A fitted model's guesses for materials that may not exist.

Crystal, Method, Remark, Predicted Tauc gap [eV]
amorphous 30.7In2O3-60.1SnO2-9.2ZnO (mol%), ML-r2SCAN with HSE06's shift, a learned potential made the glass; this method failed a lab check, 2.08
amorphous Al94La6 oxynitride with 83% N, ML-r2SCAN with HSE06's shift, a learned potential made the glass; this method failed a lab check, 4.03
amorphous 86.9Ta2O5–13.1MgO (mol%), ML-r2SCAN with HSE06's shift, a learned potential made the glass; this method failed a lab check, 4.67
amorphous 50.4Li2O–49.6ZrO2 (mol%), ML-r2SCAN with HSE06's shift, a learned potential made the glass; this method failed a lab check, 5.20
amorphous Ni53Si47 oxide, ML-r2SCAN with HSE06's shift, a learned potential made the glass; this method failed a lab check, 4.78
amorphous Al0.7Pb0.3O1.016N0.223, ML-r2SCAN with HSE06's shift, a learned potential made the glass; this method failed a lab check, 3.48
amorphous 35.1Al2O3–64.9GeO2 (mol%), ML-r2SCAN with HSE06's shift, a learned potential made the glass; this method failed a lab check, 4.54
amorphous 58SnO2–26GeO2–16WO3 (mol%), ML-r2SCAN with HSE06's shift, a learned potential made the glass; this method failed a lab check, 3.39